A fitted model's guesses for materials that may not exist

| Formula | Symmetry | Case | Theory | Remark | Result |
|---|---|---|---|---|---|
| PbTi0.25Ge0.75O3/BiAl0.75Ga0.25O3 heterojunction grown on PbSnO3(001) | - | - | an ML model of a dielectric-dependent hybrid + spin-orbit coupling | this method failed a lab check | valence band offset of PbTi₀.₂₅Ge₀.₇₅O₃ with respect to BiAl₀.₇₅Ga₀.₂₅O₃ 0.22 eV |
| a-In₀.₇Lu₀.₃O₀.₉₁N₀.₃₉/GaN interface | - | - | ML-r²SCAN with hybrid band edges | a learned potential made the glass; this method failed a lab check | electron tunneling barrier -1.19 eV |
| LuMn₄Al₈ | I4/mmm | - | ML-r2SCAN meta-GGA | - | bulk modulus 96 GPa |
| Mg₃Al₃V₇Cu₂Os₉ | Pmm2 | - | ML-r2SCAN meta-GGA | - | estimated bandgap 0.00 eV |
| LuBiSe₃ | R3m | - | ML-r²SCAN+rVV10 | - | isotopically pure average lattice thermal conductivity at room temperature (r2SCAN, BTE) 2.95 W m-1 K-1 |
| Li3BO3 | P21/c | interstitial B | ML-DD-RSH-CAM | further charges may be stable | transition level ε(1-/0) measured from the VBM 7.09 eV |
| Si₂₄NiPd₂Pt₉ | Cc | - | ML-r²SCAN, quasi-harmonic to first order | - | r²SCAN orientation-averaged coefficient of linear thermal expansion at room temperature 7.4 ×10⁻⁶ K⁻¹ |
| ZrB₁₂(100)/AlSb(111)B, fit 2 | - | - | ML-r²SCAN+rVV10 with HSE06 band edges | this method failed a lab check | barrier height ΦBn 1.12 eV |
| Rb3NaCu2P2 | Pm | - | ML-r²SCAN+rVV10 | - | effective mass of electrons 0.39 m_e |
| monolayer GaSe on ZrN(100) | - | - | ML-r²SCAN+rVV10 with HSE06 band edges | this method failed a lab check | barrier height ΦBn 0.47 eV |
| MoReC | Pna2₁ | (110) facet | ML-r2SCAN meta-GGA | - | surface energy per unit area 2.96 J m-2 |
| Mn₂Ga₃ | P3̄m1 | (101̄0) facet | an ML model of the study of adsorption in HSE06 (starting from r²SCAN+rVV10's structures) | - | HSE06-calculated sulfur adsorption energy ΔE_S -1.39 eV |
| InₓGa₁₋ₓAs (x = 0.8125)–MgS₁₋ₓTeₓ (x = 0.25) heterointerface, (001) orientation, at the in-plane lattice constant of InP | - | - | ML-HSE06 + spin-orbit coupling | this method failed a lab check | conduction band offset of MgS₀.₇₅Te₀.₂₅ with respect to In₀.₈₁₂₅Ga₀.₁₈₇₅As 1.32 eV |
| K2AuGa | R3m | - | ML-r²SCAN+rVV10 | - | formation enthalpy -0.25 eV per atom |
| 70ZnO-25In₂O₃-5SiO₂ glass (mol%) | - | - | ML-r2SCAN meta-GGA | a learned potential made the glass | dielectric constant κ (static) 13.9 |
| C₄H₇N₃O₂ | P2₁/c | - | ML-r²SCAN+rVV10 | - | effective mass of electrons 5.1 m_e |
| CaPtSi | P63/mmc | - | ML-r2SCAN meta-GGA | - | plasma energy ħω_p 5.87 eV |
| cubic GeTe(111) grown on Tm₂O₂S(0001) | - | - | ML-r²SCAN+rVV10 with HSE06 band edges | 4f levels left out | valence band offset of GeTe with respect to Tm₂O₂S 2.14 eV |
| K3RbCu2P6O24 | P-1 | - | ML-r2SCAN meta-GGA | - | estimated bandgap 0.81 eV |
| molybdenum | Im3̄m | Ta in dilute solid solution | ML-r2SCAN meta-GGA | - | solution energy referenced to the solute's elemental chemical potential -0.67 eV |
| Ca2ZnAsP | P21/m | - | ML-HSE06 hybrid DFT | - | estimated bandgap 1.28 eV |
| Li₂Tc₄O₉ | P3̄c1 | - | ML-HSE06 hybrid DFT | - | estimated bandgap 2.69 eV |
| Be8Al4ZnHg7Te24Au4 | P1 | - | ML-r²SCAN+rVV10 | - | estimated bandgap 1.06 eV |
| 52.7In₂O₃-47.3MgO glass (mol%) | - | - | ML-r2SCAN meta-GGA | a learned potential made the glass | dielectric constant κ (static) 14.4 |
| SrMnAs | Pnma | (100) facet | ML-r2SCAN meta-GGA | - | work function φ 2.32 eV |
| TaAl₉Ga₄Ru₁₂ | P2₁2₁2₁ | (101) facet | ML-r2SCAN meta-GGA | - | work function φ 4.61 eV |
| Ti₃Al(0001)/YNi₂(100) junction | - | - | ML-r²SCAN+rVV10 | this method failed a lab check | ideal work of separation 3.78 J m-2 |
| Sr₃CaSeS₃ | Cm | - | ML-r2SCAN meta-GGA | - | shear modulus G 34.5 GPa |
| SbRhSe₄ | Pmn2₁ | - | ML-r²SCAN+rVV10 | - | hole mass 0.91 m_e |
| Na₂PdBr₅ | Cmcm | (130) facet | ML-r²SCAN+rVV10 | - | work function φ 5.82 eV |
| largely disordered LuW on amorphous HfO2 | - | - | ML-r2SCAN meta-GGA | a learned potential made the glass; this method failed a lab check | effective gate work function φm,eff 3.44 eV |
| Y₃RuBi₃ | C2/m | Ru–Bi antisite pair, charge: 0 | ML-r2SCAN meta-GGA | - | close anti-site pair energy 2.44 eV |